Estimates, from a fitted model

ML-estimated volume per atom [H5MoC3F4O3] = 11.0 Å³/atom

ML-estimated static relative permittivity [Ca3LaTa3O12] = 34.2

ML-estimated band gap [NaGeBiSe4] = 1.4 eV

ML-estimated elastic constant C33 [Ta2Ga] = 320 GPa